Machine-learning estimates, not calculations

Crystal & Symmetry & System & Functional & Result \\
\hline
rutile TiO2 & P42/mnm & N on O's site next to interstitial Na & ML-HSE06 & pair binding energy (N_O(+6) + Na_i(+1) → N_O–Na_i(+7)) -0.03 eV \\
h-BN & - & complex of Ca substituting for B and B at a site normally held by N at nearest-neighbour separation & estimated HSE06 & binding energy associated with B_N(0) + Ca_B(-1) → B_N–Ca_B(-1) 0.92 eV \\